compound  space group  theory  estimated band gap with spin-orbit coupling [eV]
Ag2InAsO4  P3  ML-DFT-HSE06  1.60
Rb2CdPu3O12  P1  ML-DFT-r2SCAN  0.74
MgInTcAsAu  Pnma  ML-DFT-r2SCAN  0.01
NaInSnTe4  I-4  ML-r2SCAN+rVV10  1.19